Approximate values from a learned model for materials that may not exist (not simulated directly)

Ba2Nb2O7 (Cmcm), interstitial hydrogen (H(i)) | an ML model of the study of a defect (r2SCAN, against HSE06's band edges) (remark: further charges may be stable) | defect formation enthalpy at mid-gap E_F under the growth conditions most favourable to the defect -0.52 eV
KHoHgTe3 (Cmcm), Ce on Ho's site, in the growth that favours it most | ML-r2SCAN+rVV10 with HSE06 band edges (remark: further charges may be stable) | midgap formation energy 0.33 eV
Ga3AsP2 (P63mc), Zr on P's site | an ML model of the study of a defect (r2SCAN, against HSE06's band edges) (remark: further charges may be stable) | defect formation enthalpy at mid-gap E_F under the growth conditions most favourable to the defect 2.98 eV
GaTeI (Pnma), Ru on Ga's site | an ML model of the study of a defect (r2SCAN+rVV10, against HSE06's band edges, with one trapped carrier's self-interaction removed) (remark: further charges may be stable) | defect formation enthalpy at mid-gap E_F under the growth conditions most favourable to the defect 2.02 eV
Al2Fe3Ag3Te6Mo (P-1), silver vacancy (V(Ag)), in the growth that favours it most | ML-r2SCAN with HSE06 band edges (remark: further charges may be stable) | midgap formation energy 0.10 eV
Ca3Nb9SbN16 (Cm), nitrogen interstitial (N(i)), in the growth that favours it most | ML-r2SCAN+rVV10 with HSE06 band edges (remark: further charges may be stable) | midgap formation energy 1.91 eV
kesterite Ag2CdSnS4, cadmium antisite on the silver site (Cd(Ag)), in the growth that favours it most | ML-r2SCAN with HSE06 band edges (remark: further charges may be stable) | midgap formation energy 0.07 eV
MgCuP (F-43m), copper-site lithium (Li(Cu)), in the growth that favours it most | ML-r2SCAN with HSE06 band edges (remark: further charges may be stable) | midgap formation energy 0.02 eV
Al4SiC4 (P63mc), interstitial S | an ML model of the study of a defect (r2SCAN, against HSE06's band edges) (remark: further charges may be stable) | defect formation enthalpy at mid-gap E_F under the growth conditions most favourable to the defect 5.47 eV
Bi2OS2 (P4/nmm), interstitial hydrogen (H(i)) | an ML model of the study of a defect (r2SCAN+rVV10, against HSE06's band edges, with one trapped carrier's self-interaction removed) (remark: further charges may be stable) | defect formation enthalpy at mid-gap E_F under the growth conditions most favourable to the defect 0.53 eV
ordered SnZr0.5Ti0.5O3 (P4mm), titanium antisite on the zirconium site (Ti(Zr)), in the growth that favours it most | ML-r2SCAN with HSE06 band edges (remark: further charges may be stable) | midgap formation energy 0.04 eV
tetragonal Cu2S, sulfur-site bromine (Br(S)), in the growth that favours it most | ML-r2SCAN with HSE06 band edges (remark: further charges may be stable) | midgap formation energy 1.33 eV
TeSe2 (R-3m), tellurium-site iron (Fe(Te)), in the growth that favours it most | ML-r2SCAN+rVV10 with HSE06 band edges (remark: further charges may be stable) | midgap formation energy 0.44 eV
BeCd2Sn3As2P4 (P1), tin antisite on the cadmium site (Sn(Cd)), in the growth that favours it most | ML-r2SCAN with HSE06 band edges (remark: further charges may be stable) | midgap formation energy 0.57 eV
Zn3Se2Te (Cmc21), selenium-site phosphorus (P(Se)) | an ML model of the study of a defect (r2SCAN+rVV10, against HSE06's band edges, with one trapped carrier's self-interaction removed) (remark: further charges may be stable) | defect formation enthalpy at mid-gap E_F under the growth conditions most favourable to the defect 0.22 eV
Ag3Cu3P2S8 (P1), silver-site strontium (Sr(Ag)) | an ML model of the study of a defect (r2SCAN, against HSE06's band edges) (remark: further charges may be stable) | defect formation enthalpy at mid-gap E_F under the growth conditions most favourable to the defect 1.83 eV